Estimates, from a fitted model

Columns: ML-estimated rigidity [GPa]; ML-estimated volume per atom [Å³]; ML-estimated melting point [kelvin]
CaZn2Fe2Ge2As6 = 33.1, 20, 1100
Ni0.6Pd0.4 = 65, 12.6, 1600
Co3In2O12Si3 = 73, 10.7, 1800
Zr0.4Ti0.6C0.97 = 177, 11.6, 3300
NaMgBr3 = 11.5, 27, 770
TaTlB = 71, 15.6, 1800
Mg0.9Sn0.1O = 103, 10.0, 2300
hexagonal LaGe0.29Fe4.71 (space group #191) = 46.1, 15.7, 1500
RbB6Pt9 = 68, 13.4, 1700
Ti0.8761Zr0.0089Cr0.112O0.0018 = 40.2, 16.9, 1500
Ti3AlSiO = 101, 13.5, 2000
Ni4Sb7.75Sn4.25 = 40.3, 23, 960
BaDyAgSe3 = 26.2, 27, 1500
MgPtO3 = 90, 10.4, 1700
triclinic Ni5Se4Cl2O12 (space group #2) = 33.1, 13.8, 1200
SrDy2Ga2O7 = 77, 12.5, 1900